Learned estimates of DFT results for materials that may not exist:

Sn$_4$Zn$_{12}$LuY$_7$Ge$_{16}$ (P$\bar{4}$m2) by ML-r²SCAN -> daylight through a 10 nm film 16.4 %
Ni$_2$CoGa$_3$O$_8$ (P2/m) by ML-PBEsol+U -> ionic permittivity 4.9
Au$_{16}$In$_8$Mg$_8$CaBa$_7$ (I$\bar{4}$m2) by ML-r²SCAN -> states at Fermi level with spin-orbit coupling 0.512 per eV per atom
La4Pd2NiAl (R-3m) by ML-r²SCAN -> reflectance (450 nm) 50.9 %